Surrogate-model predictions

VRh₃(110) [Pm3̄m] grown on Y₂O₃(110) [Ia3̄] | estimated r2SCAN+rVV10 (remark: this method failed a lab check: work of separation) | work of separation W_sep: 2.6 J/m2
PtS(112) [P4₂/mmc] grown on Ba₄As₂O(001) [I4/mmm] | estimated r2SCAN+rVV10 | work of separation W_sep: 1.76 J/m2
P4/mmm MnPt(110) on P63/mmc Ta3AlC2(0001) | estimated r2SCAN+rVV10 | work of separation W_sep: 4.58 J/m2
La(111) coating on corundum-type Al₂O₃(011̄2) | estimated r2SCAN+rVV10 (remark: this method failed a lab check: a work of adhesion's change between two substrates) | work of separation W_sep: 1.57 J/m2
Ir(100) [Fm3̄m] grown on NaInSe₂(112̄0) [R3̄m] | estimated r2SCAN+rVV10 (remark: this method failed a lab check: work of separation) | work of separation W_sep: 2.22 J/m2
PtSi(101) [Pnma] grown on RbAu(110) [Pm3̄m] | estimated r2SCAN+rVV10 (remark: this method failed a lab check: work of separation) | work of separation W_sep: 1.27 J/m2
Al(001) coating on NiGe(111) | estimated r2SCAN+rVV10 (remark: this method has passed no lab check, and failed one on pairs that react) | work of separation W_sep: 2.14 J/m2
Pm-3m TiRe(111) on Fm-3m Yb(100) | estimated r2SCAN+rVV10 | work of separation W_sep: 2.97 J/m2
V₃Sb(110) [Pm3̄n] grown on Cu₃TaTe₄(110) [P4̄3m] | estimated r2SCAN+rVV10 (remark: this method failed a lab check: work of separation) | work of separation W_sep: 2.79 J/m2
TiB(101) [Pnma] grown on Pd₂Si(101̄0) [P6̄2m] | estimated r2SCAN+rVV10 | work of separation W_sep: 4.02 J/m2
Zr₂Si(211) [I4/mcm] grown on AuZn(110) [Pm3̄m] | estimated r2SCAN+rVV10 | work of separation W_sep: 2.91 J/m2
ScRh₃(100) [Pm3̄m] grown on Si(110) [Fd3̄m] | estimated r2SCAN+rVV10 (remark: this method failed a lab check: work of separation) | work of separation W_sep: 5.55 J/m2
LaMg(110) [Pm3̄m] grown on NbIr(101) [P4/mmm] | estimated r2SCAN+rVV10 | work of separation W_sep: 2.91 J/m2
Hf₂Si(101) [I4/mcm] grown on NaYS₂(0001) [R3̄m] | estimated r2SCAN+rVV10 (remark: this method failed a lab check: work of separation) | work of separation W_sep: 0.77 J/m2
Fm-3m Cu(100) on Fd-3m Ca2Ta2O7(110) | estimated r2SCAN+rVV10 (remark: this method failed a lab check: work of separation) | work of separation W_sep: 0.66 J/m2
LaPd₃(100) [Pm3̄m] grown on AgCd₂GaS₄(100) [Pmn2₁] | estimated r2SCAN+rVV10 (remark: this method failed a lab check: work of separation) | work of separation W_sep: 1.78 J/m2